Estimates, from a fitted model

Columns: ML-estimated total thermal conductivity [W/(m K)]; ML-estimated formation enthalpy [eV/atom]; ML-estimated Debye temperature [kelvins]; ML-estimated coefficient of linear thermal expansion [10⁻⁶/K]; ML-estimated bulk modulus [GPa]
RbTi2LaO6: 2.10, -3.33, 480, 10.9, 120
Nd$_{0.02}$Yb$_{0.98}$VO$_4$: 4.18, -3.14, 420, 5.2, 140
Sc0.03Al0.97P: 26.9, -0.80, 510, 3.5, 90
Ge$_2$O$_7$Sm$_2$: 2.56, -2.91, 440, 6.7, 140
AgBiHfO$_9$S$_3$: 1.24, -1.68, 300, 10.4, 58
Sm2SeS2: 2.59, -2.38, 270, 10.3, 69
PrRbTe$_2$: 1.53, -1.61, 170, 18.2, 27
Ag$_3$NbS$_{3.86}$Se$_{0.14}$: 0.84, -0.52, 180, 14.7, 27
Nd$_4$S$_9$Se$_6$Sr$_3$Zr$_3$: 1.19, -2.14, 260, 11.4, 62
Sc$_{0.21}$Al$_{0.79}$N: 9.2, -1.71, 800, 4.8, 180
CuIr$_{0.7}$Pt$_{1.3}$Se$_4$: 2.00, -0.33, 210, 9.8, 80
BiClPbS$_3$Sr: 0.67, -1.16, 210, 17.6, 39
Br$_3$I$_6$K$_3$La$_2$: 0.493, -1.86, 120, 29.5, 15
NiN3: 15.2, 0.50, 490, 15.9, 78
AsBaNi: 9.0, -0.84, 230, 15.0, 64
Ca$_{3.43}$Y$_{0.57}$Bi$_3$: 1.05, -0.99, 190, 16.6, 41